Calculated results with some random noise added

{"compound": "Si", "space_group": "Fd-3m", "system": "migration of interstitial copper, diamond-cubic, charge 0, unpaired electrons: 1", "method": "approximate r2SCAN", "remark": "At the lowest form or the saddle a carrier is only weakly bound, and spreads over much of the supercell", "long-range migration barrier (in all three dimensions) [eV]": 0.52}
{"compound": "wurtzite GaN", "system": "Cd in place of one Ga atom paired with Mg in place of one Ga atom", "method": "approximate HSE06", "binding energy for E_F pinned at the conduction band's bottom [eV]": -0.85}
{"compound": "monoclinic HfO2", "space_group": "P21/c", "system": "vacancy on the O sublattice immediately neighbouring a vacancy left by a missing O atom", "method": "approximate HSE06", "binding energy, neutral complex from neutral partners [eV]": 0.49}
{"compound": "crystalline InGaZnO4, with Ga and Zn ordered in rows", "system": "Sn_Ga-V_In complex", "method": "approximate HSE06", "remark": "Sn_Ga–v_In(+2) can rearrange into a lower defect; the host may rearrange around Sn_Ga–v_In(+2); a lower state of Sn_Ga–v_In(+2) may be missing; the host may rearrange around Sn_Ga–v_In(+1); Sn_Ga–v_In can rearrange into a lower defect", "(+2/+1) level measured from the valence band maximum [eV]": 0.85}